Neural-network predictions for real and hypothetical materials (not first-principles results).

ML-DFT-r2SCAN run on Ca2Lu6Hf2Te15 (P-1) finished: bulk modulus K = 27 GPa
ML-HSE06 + SOC run on InxAl1−xAs (x = 0.5)/AlAs1−xSbx (x = 0.1875) heterostructure, coherently strained to (001)-oriented InP (remark: this method failed a lab check) finished: conduction band offset (AlAs0.8125Sb0.1875 relative to In0.5Al0.5As) = 0.2 eV